Surrogate-model predictions

hafnium zirconium oxide HfZrO4 (No. 7), gallium–lanthanum complex (Ga_Hf–La_Zr), chemically ordered alloy / ML-predicted HSE06 hybrid DFT (remark: shallow levels aren't counted) / ε(4-/2-) − E_v 5.45 eV
monoclinic Ga2O3, lithium–nitrogen complex (Li_i–N_i) / estimated HSE06 hybrid DFT (remark: shallow levels aren't counted) / ε(0/1+) − E_v 2.12 eV
hexagonal La2O3, cadmium–hydrogen complex (Cd_La–H_i) / ML-estimated HSE06 hybrid DFT (remark: shallow levels aren't counted) / ε(2-/0) − E_v 3.57 eV
alpha-Al2O3 (R-3c), Cl on O's site next to O on Al's site / ML-HSE06 hybrid DFT (remark: shallow levels aren't counted) / ε(2-/1-) − E_v 4.83 eV
zinc-blende InP (F-43m), Mo on In's site next to Si on In's site / surrogate HSE06 hybrid DFT (remark: shallow levels aren't counted) / ε(0/1+) − E_v 1.08 eV
zinc-blende CdTe, vacancy–fluorine complex (V_Cd–F_i) / ML-predicted HSE06 hybrid DFT (remark: shallow levels aren't counted) / ε(3-/2-) − E_v 1.15 eV
indium gallium zinc oxide InGaZnO4 (No. 10), iron–hydrogen complex (Fe_In–H_i), chemically ordered alloy / estimated HSE06 hybrid DFT (remark: shallow levels aren't counted) / ε(1+/2+) − E_v 0.03 eV
wurtzite GaN (P63mc), vacancy of N next to interstitial Ni / estimated HSE06 hybrid DFT (remark: shallow levels aren't counted) / ε(1+/2+) − E_v 1.17 eV
wurtzite ZnO (No. 186), fluorine–titanium complex (F_O–Ti_Zn) / estimated HSE06 hybrid DFT (remark: shallow levels aren't counted) / ε(2+/3+) − E_v 1.77 eV
polar orthorhombic HfO2 (No. 29), boron–scandium complex (B_Hf–Sc_Hf) / ML-predicted HSE06 hybrid DFT (remark: shallow levels aren't counted) / ε(4-/3-) − E_v 5.65 eV
tetragonal SrTiO3 (No. 140), aluminum–iron complex (Al_Ti–Fe_Ti) / surrogate HSE06 hybrid DFT (remark: shallow levels aren't counted) / ε(3-/2-) − E_v 3.18 eV
diamond cubic Si, gold–platinum complex (Au_Si–Pt_Si) / ML-HSE06 hybrid DFT (remark: shallow levels aren't counted) / ε(0/1+) − E_v 0.31 eV
monoclinic ZrO2 (No. 14), strontium–chlorine complex (Sr_Zr–Cl_i) / ML-predicted HSE06 hybrid DFT (remark: shallow levels aren't counted) / ε(2-/1-) − E_v 2.78 eV
α-quartz GeO2 (No. 152), manganese–titanium complex (Mn_Ge–Ti_Ge) / ML-estimated HSE06 hybrid DFT (remark: shallow levels aren't counted) / ε(0/1+) − E_v 2.26 eV
cubic diamond (C), germanium–palladium complex (Ge_C–Pd_C) / ML-predicted HSE06 hybrid DFT (remark: shallow levels aren't counted) / ε(1+/2+) − E_v 0.45 eV
cubic Sc2O3 (Ia-3), Ga on Sc's site next to interstitial Ni / ML-predicted HSE06 hybrid DFT (remark: shallow levels aren't counted) / ε(2+/3+) − E_v 0.83 eV